Estimates, from a fitted model

For each compound: ML-estimated electrical resistivity [μΩ-cm]; ML-estimated polycrystalline bulk modulus [GPa]
CuRhN2 = 87, 184
ClNi2Tm2 = 71, 72
FePtSb = 100, 130
SbV2 = 137, 116
ZrSi0.02PtGe0.98 = 486, 184
Ba3CNa5 = 71, 10.2
FeMn0.75Ni2.25N = 84, 162
Hf3Lu4C4 (P-1) = 48.9, 129